# Properties predicted by machine learning for possibly hypothetical materials

ML-r2SCAN run on AgGaLa [#12] finished: abs. cross section per particle volume (small sphere in water, 400–700 nm) = 20.0 μm²/μm³
ML-r2SCAN run on Pd4AuGa3 [R3] finished: average interband contribution to Im(ε) in the 800–2500 nm range = 32.8
ML-r2SCAN run on CInMnNi2 [#123] finished: average interband contribution to Im(ε) in the 800–2500 nm range = 30.0
ML-HSE06 run on YBiSb2O8 [P2/c] finished: estimated smallest direct band-gap energy E_g,dir = 4.01 eV
ML-r2SCAN+rVV10 and r2SCAN run on CdIn4Sb4Se [#160] finished: Fröhlich coupling constant α for electrons = 0.059
ML-r2SCAN run on Cs6BaHgF12 [Ima2] finished: estimated fundamental gap including spin–orbit effects = 0.38 eV
ML-r2SCAN run on GaSm2Sn [#11] finished: imaginary part of the dielectric function at 633 nm = 14.3
ML-r2SCAN run on orthorhombic scandium molybdate, neutral V_O, oxygen-rich environment finished: unrelaxed E_form = 5.7 eV
ML-r2SCAN run on PdSr2V [#38] finished: calculated density = 4.41 g/cm^3
ML-r2SCAN run on Sc3Zn4GaMoPd6 [Fdd2] finished: hyperbolic spectral bandwidth Δ(ħω) = 0.000 eV
ML-LDA run on AgGaIn4Y4 [#164] finished: Young's modulus E = 86 GPa
ML-r2SCAN run on NiSe3SnV [#11] finished: ε_2 at 1.25 eV excluding the intraband (Drude) term = 12.8